Crystal & Space group & Theory & Remark & Estimated band gap [eV] \\
\hline
BaNiTiO4 & Pbcm & ML-HSE06 & - & 3.8 \\
NbOsK2O6 & No. 14 & ML-HSE06 & - & 1.3 \\
SrCaS2 & R-3m & ML-HSE06 & - & 3.4 \\
VNi2S3 & No. 11 & ML-HSE06 & - & 0.0 \\
Hf14DyTbH2Se30 & No. 1 & ML-HSE06 & 4f levels left out & 1.6 \\
Tl2TeSI2 & No. 6 & ML-HSE06 & - & 1.8 \\
SiF7NO & No. 44 & ML-HSE06 & - & 6.4 \\
LiCs2F3 & No. 12 & ML-HSE06 & - & 7.8 \\
TlTi2Er2S8 & No. 8 & ML-HSE06 & 4f levels left out & 0.4 \\
Ti3Ge12Bi4O36 & No. 2 & ML-HSE06 & - & 4.2 \\
Bi3SnCd3Cu9Se13 & No. 146 & ML-HSE06 & - & 1.0 \\
C4H10Cl2NOP & No. 14 & ML-HSE06 & - & 6.3 \\
OsICl3 & C2/m & ML-HSE06 & - & 1.4 \\
Cu2NbCo3P6O24 & No. 1 & ML-HSE06 & - & 2.0 \\
C18H14FNO4 & No. 4 & ML-HSE06 & - & 3.9 \\
Na2PoTeO6 & No. 163 & ML-HSE06 & - & 3.6 \\
ScIrO3 & No. 167 & ML-HSE06 & - & 3.1 \\
Mn3Pa4HfSr10F62 & No. 198 & ML-HSE06 & - & 2.1 \\
TiGe2F8 & No. 15 & ML-HSE06 & - & 4.2 \\
NpPa3Cs2O12 & No. 166 & ML-DD-RSH-CAM with spin-orbit coupling & - & 4.1 \\
ZnBi2Se4 & No. 12 & ML-HSE06 & - & 1.3 \\
Sr2Ca15Cd3O20 & Cccm & ML-HSE06 & - & 4.1 \\
Sc2GeSO8 & No. 15 & ML-DD-r2SCANH & - & 6.8 \\
C23H16Se & No. 2 & ML-HSE06 & - & 3.0 \\